Surrogate-model predictions

According to estimated r²SCAN+rVV10, Fm-3m TiN(100) on Fd-3m PrPt2(100) has an interface separation energy of 1.84 J/m^2.